Surrogate-model predictions

Compound, Symmetry, Case, Theory, Remark, Result
monoclinic ZrO2, P21/c, K on Zr's site next to interstitial C, surrogate DFT-HSE06, shallow levels aren't counted, transition level above valence band (+3/+1) 0.89 eV
α-Al2O3, -, Sn_Al–Cu_i pair, ML-predicted DFT-HSE06, shallow levels aren't counted, transition level above valence band (+4/+3) 0.29 eV